ML-DFT-HSE06 gives Si₆BiSbIr₂Au₂ (space group P3m1, No. 156) an estimated band gap of 0.00 eV.

ML-DD-r2SCANH with spin-orbit coupling predicts that ZnAs₂O₄ (space group P4₂/mbc, No. 135) has an estimated band gap of 5.53 eV.